# Neural-network predictions for materials that may not exist

Q: What does an ML model of a dielectric-dependent hybrid + spin-orbit coupling give for the junction between β-Ga1.5Al0.5O3 and β-In0.5Al1.5O3, strained to β-AlIn0.25Ga0.75O3 (−201) (remark: this method failed a lab check)?
A: The conduction band offset ΔE_c (positive if lower in β-Al0.5Ga1.5O3) is 0.65 eV.

Task: estimate the ML-r2SCAN+rVV10 with HSE06 band edges result for Y2SiO5(−111) with a RuAl(110) overlayer.
Answer: Φ_Bn 2.88 eV

Q: What does ML-r2SCAN+rVV10 with HSE06 band edges give for Amm2 BaTiO3(010) on F-43m CdSe(110)?
A: The valence band offset ΔE_v (positive if lower in CdSe) is -1.77 eV.

Task: estimate the ML-r2SCAN+U and HSE06 result for BiCrGeO5 (Fmm2, No. 42).
Answer: total (electronic + ionic) dielectric constant 21.1

Task: estimate the ML-r2SCAN+rVV10 result for BL OTe3 (remark: this method failed a lab check).
Answer: ideal work of separation 0.378 J/m²

Task: estimate the ML-r2SCAN meta-GGA result for CdAl3Sb5 (Pna2_1, No. 33).
Answer: electronic dielectric permittivity ε_el (r2SCAN meta-GGA) 12.7

Task: estimate the ML-r2SCAN+rVV10 result for C6H5NO4S (P2_1/c, No. 14) (temperature: 300 K).
Answer: lattice thermal conductivity without isotope scattering 1.50 W/mK

Q: What does ML-r2SCAN meta-GGA give for the interface between crystalline HfTiN2 and amorphous Al2O3, with 4.5 interfacial O atoms per nm² (remark: a learned potential made the glass; this method failed a lab check)?
A: The effective work function is 4.87 eV.

Task: estimate the ML-r2SCAN+rVV10 result for NbN(110) with a CuZn(110) overlayer (remark: this method failed a lab check).
Answer: work of separation W_sep 2.73 J/m²

Task: estimate the ML-r2SCAN+rVV10 result for Na2LaAcS4 (Imma).
Answer: ΔH_f -2.12 eV/atom

Task: estimate the ML-r2SCAN with HSE06 band edges result for La on Sr's site in SrCuSeF (P4/nmm) (in the growth that favours it most) (remark: further charges may be stable).
Answer: defect formation enthalpy with the Fermi energy at midgap 0.96 eV

Q: What does ML-r2SCAN+rVV10 give for monolayer GeS on TiTe2?
A: The unrelaxed work of adhesion is 0.30 J/m².

Task: estimate the ML-r2SCAN with hybrid band edges result for 4H-SiC with an amorphous La0.6Tb0.4O0.91N0.39 overlayer (remark: a learned potential made the glass; this method failed a lab check; 4f levels left out).
Answer: electron tunneling barrier -0.38 eV

Task: estimate the ML-r2SCAN meta-GGA result for a dilute Ir solute in Ti (Fm-3m).
Answer: solution energy relative to the elemental solute -1.96 eV

Q: What does ML-r2SCAN+rVV10 with HSE06 band edges give for monolayer MoTe2 on CoSi2(111) (remark: this method failed a lab check)?
A: The Φ_Bn is 1.08 eV.

Task: estimate the ML-r2SCAN+rVV10 result for Cs3UF8 (0001) (P6_3mc, No. 186).
Answer: specific surface energy 0.26 J/m²

Q: What does ML-r2SCAN with HSE06's shift give for amorphous Zr0.78Al0.22O1.89 (remark: a learned potential made the glass; this method failed a lab check)?
A: The predicted Tauc gap is 5.19 eV.

Q: What does ML-r2SCAN meta-GGA give for the interface between Bi3W and amorphous HfSiO4 (remark: a learned potential made the glass)?
A: The unrelaxed W_sep is 0.14 J/m².

Q: What does ML-r2SCAN meta-GGA give for Ba4Pd2In3 (C2/m, No. 12)?
A: The bulk elastic modulus is 25.4 GPa.

Task: estimate the ML-r2SCAN meta-GGA result for K2Ge(NbO3)6 (R-3, No. 148).
Answer: total (electronic + ionic) dielectric constant 36.8

Q: What does ML-r2SCAN+rVV10 with HSE06 band edges give for CrI3(0001) contacted by SrPd5(0001) (remark: this method failed a lab check)?
A: The Φ_Bn is 0.56 eV.

Task: estimate the ML-r2SCAN meta-GGA result for the interchange of one Zn atom and one Sc atom in Sc5Zn3 (P6_3/mcm, No. 193) (charge: 0).
Answer: formation energy of a pair of neighbouring anti-site defects 1.35 eV

Task: estimate the ML-r2SCAN+rVV10 with HSE06 band edges result for YF3(010) with a Sb(0001) overlayer.
Answer: Φ_Bn 3.97 eV

Task: estimate the ML-HSE06 on a learned potential's paths result for Ca migration by the vacancy mechanism in Ca2Cl3F (Ibam) (charge: 2, path: the easiest).
Answer: migration barrier E_m 0.88 eV

Task: estimate the ML-r2SCAN meta-GGA result for AcHg2Sn (Cm).
Answer: ΔH_f -0.53 eV/atom

Q: What does ML-r2SCAN meta-GGA give for Zr15Mn2Ga3Bi (P-31m, No. 162)?
A: The ΔH_f is -0.23 eV/atom.

Q: What does ML-r2SCAN+rVV10 with HSE06 band edges give for zinc blende-structured BN(110) with a TiN(001) overlayer?
A: The Φ_Bn is 1.80 eV.

Task: estimate the ML-r2SCAN meta-GGA result for Rb2Rh(NO3)5·H2O (121) (P-1, No. 2) (from the bulk band edges).
Answer: ionization energy 6.65 eV

Q: What does ML-r2SCAN meta-GGA give for Hf2Au (I4/mcm, No. 140)?
A: The bulk elastic modulus is 141 GPa.

Q: What does ML-r2SCAN meta-GGA give for Sm3YTi3Se3O9 (P1, No. 1) (remark: without LO-TO splitting)?
A: The highest phonon wavenumber at q = 0 (without LO–TO splitting) is 800 cm^-1.

Task: estimate the ML-DFT (PBEsol) result for Ca2ZnIn3 (Fd-3m, No. 227).
Answer: ρ(300 K) 27.1 micro-ohm cm

Task: estimate the ML-HSE06 hybrid DFT result for amorphous Ge34Zn13S45Se8 (remark: a learned potential made the glass).
Answer: predicted bandgap without tail states 2.47 eV